Surrogate-model predictions

{"compound": "BeO", "space_group": "P63mc", "system": "+3 state of As_int, wurtzite", "method": "estimated r2SCAN", "migration barrier [eV]": 1.93}
{"compound": "SiC", "space_group": "F-43m", "system": "K_C–V_C pair in charge state +1, 3C", "method": "ML-r2SCAN", "long-range migration barrier [eV]": 5.49}